| Compound | Theory | Remark | Predicted Tauc gap [eV] |
|---|---|---|---|
| a-BLaOxNy (B:La = 73:27, O:N = 77:23) | ML-r²SCAN with HSE06's shift | a learned potential made the glass; this method failed a lab check | 4.92 |
| a-As23Ge30P34Se13 | ML-r²SCAN with HSE06's shift | a learned potential made the glass; this method failed a lab check | 0.76 |
| a-SiMgBCaOxNy (Si:Mg:B:Ca = 56:26:10:8, O:N = 77:23) | ML-r²SCAN with HSE06's shift | a learned potential made the glass; this method failed a lab check | 5.56 |
| amorphous Ge60Se24S16 | ML-r²SCAN with HSE06's shift | a learned potential made the glass; this method failed a lab check | 0.58 |
| amorphous W88B12 oxynitride with 8% N | ML-r²SCAN with HSE06's shift | a learned potential made the glass; this method failed a lab check | 3.73 |
| amorphous Si49Al24B16Zn11 oxynitride with 36% N | ML-r²SCAN with HSE06's shift | a learned potential made the glass; this method failed a lab check | 4.86 |
| amorphous Al71Y23P6 oxide | ML-r²SCAN with HSE06's shift | a learned potential made the glass; this method failed a lab check | 5.97 |
| amorphous As31Ge36Se33 | ML-r²SCAN with HSE06's shift | a learned potential made the glass; this method failed a lab check | 0.82 |